Surrogate-model predictions

When tetragonal BaS₃(100) covered by tetragonal BaZrN₂(001) is calculated with ML-estimated r2SCAN+rVV10, the separation work is 0.62 J m⁻². When P4/nmm Ba2OTe(001) on Fm-3m BaO(100) is calculated with ML-estimated r2SCAN+rVV10, the separation work is 0.32 J m⁻². When the Hf(0001)–Mo₂N(100) (anti-anatase type) interface is calculated with ML-estimated r2SCAN+rVV10 (remark: this method has passed no lab check, and failed one on pairs that react), the ideal work of separation (W_sep) is 4.24 J m⁻². When the Bi(0001)–TiO2-terminated SrTiO₃(001) (cubic perovskite type) interface is calculated with ML-estimated r2SCAN+rVV10 (remark: this method failed a lab check: a work of adhesion's change between two substrates), the ideal work of separation (W_sep) is 0.41 J m⁻². When cubic RbBr(100) covered by β-WP₂(010) is calculated with ML-estimated r2SCAN+rVV10 (remark: this method failed a lab check: work of separation), the separation work is 0.28 J m⁻². We ran ML-estimated r2SCAN+rVV10 on cubic HfC(100) covered by cubic SrHg(111) and found that its separation work is 1.43 J m⁻². When orthorhombic SrCaSi(001) covered by rhombohedral KBrO₃(11-20) is calculated with ML-estimated r2SCAN+rVV10, the separation work is 1.28 J m⁻². We ran ML-estimated r2SCAN+rVV10 on ferroelectric orthorhombic HfO₂(210) covered by hexagonal Pt₂B(0001) (remark: this method failed a lab check: work of separation) and found that its separation work is 1.41 J m⁻². When tetragonal CuGaSe₂(110) covered by orthorhombic YSi(010) is calculated with ML-estimated r2SCAN+rVV10 (remark: this method failed a lab check: work of separation), the separation work is 1.52 J m⁻². When orthorhombic CaBr₂(110) covered by cubic GaN(110) is calculated with ML-estimated r2SCAN+rVV10, the separation work is 0.42 J m⁻². When Sb(0001) on V2C(110) (ζ-Fe2N structure) is calculated with ML-estimated r2SCAN+rVV10 (remark: this method has passed no lab check, and failed one on pairs that react), the ideal work of separation (W_sep) is 2.03 J m⁻². When double perovskite Ca₃WO₆(001) covered by cubic BaMoO₃(110) is calculated with ML-estimated r2SCAN+rVV10 (remark: this method failed a lab check: work of separation), the separation work is 1.69 J m⁻². When the Al(111)–NaCl(110) (rock salt type) interface is calculated with ML-estimated r2SCAN+rVV10 (remark: this method failed a lab check: a work of adhesion's change between two substrates), the ideal work of separation (W_sep) is 0.35 J m⁻². We ran ML-estimated r2SCAN+rVV10 on tetragonal CuAlSe₂(101) covered by body-centered tetragonal In(101) (remark: this method failed a lab check: work of separation) and found that its separation work is 0.65 J m⁻². We ran ML-estimated r2SCAN+rVV10 on tetragonal Ca₄As₂O(001) covered by scheelite CaWO₄(001) and found that its separation work is 0.68 J m⁻². When the La(111)–Ta-terminated Ta₂AlC(0001) (211 MAX type) interface is calculated with ML-estimated r2SCAN+rVV10 (remark: this method has passed no lab check, and failed one on pairs that react), the ideal work of separation (W_sep) is 3.13 J m⁻². We ran ML-estimated r2SCAN+rVV10 on Pnna BiTaO4(010) on R-3m RbDyS2(10-14) and found that its separation work is 0.57 J m⁻². When cubic NaBr(100) covered by spinel ZnRh₂O₄(100) is calculated with ML-estimated r2SCAN+rVV10, the separation work is 1.05 J m⁻². When tetragonal Pd₄Se(100) covered by L12 HfIr₃(110) is calculated with ML-estimated r2SCAN+rVV10, the separation work is 4.5 J m⁻². We ran ML-estimated r2SCAN+rVV10 on Pm-3m HoRh(100) on F-43m CdTe(100) (remark: this method failed a lab check: work of separation) and found that its separation work is 2.29 J m⁻². When cubic CdTe(100) covered by tetragonal Ba₂Nb₅O₉(001) is calculated with ML-estimated r2SCAN+rVV10 (remark: this method failed a lab check: work of separation), the separation work is 0.93 J m⁻². When cubic LaSn₃(111) covered by CsCl-type NdHg(111) is calculated with ML-estimated r2SCAN+rVV10, the separation work is 1.65 J m⁻². When the Pb(001)–GeO₂(100) (rutile structure) interface is calculated with ML-estimated r2SCAN+rVV10 (remark: this method failed a lab check: a work of adhesion's change between two substrates), the ideal work of separation (W_sep) is 0.47 J m⁻². When B20 PdGa(110) covered by tetragonal NbP(001) is calculated with ML-estimated r2SCAN+rVV10, the separation work is 3.5 J m⁻². When Fm-3m Rh(100) on I4/mcm KN3(112) is calculated with ML-estimated r2SCAN+rVV10 (remark: this method failed a lab check: work of separation), the separation work is 0.82 J m⁻². When tetragonal AgAlS₂(101) covered by hexagonal Nb₃Se₄(10-10) is calculated with ML-estimated r2SCAN+rVV10 (remark: this method failed a lab check: work of separation), the separation work is 0.92 J m⁻². When Cmce BaSiN2(010) on Pnma GeSe(001) is calculated with ML-estimated r2SCAN+rVV10, the separation work is 0.44 J m⁻². When AlB2-type YSi₂(10-10) covered by cubic NiAl(110) is calculated with ML-estimated r2SCAN+rVV10, the separation work is 2.43 J m⁻². When trigonal HfS₂(0001) covered by rhombohedral GaF₃(0001) is calculated with ML-estimated r2SCAN+rVV10, the separation work is 0.16 J m⁻². We ran ML-estimated r2SCAN+rVV10 on Pmmn RuB2(001) on Fm-3m NbC(100) and found that its separation work is 2.47 J m⁻². When bcc Na(111) covered by D03 LaMg₃(111) is calculated with ML-estimated r2SCAN+rVV10, the separation work is 0.82 J m⁻². We ran ML-estimated r2SCAN+rVV10 on tetragonal NbP(101) covered by marcasite-type NiSb₂(010) and found that its separation work is 1.79 J m⁻².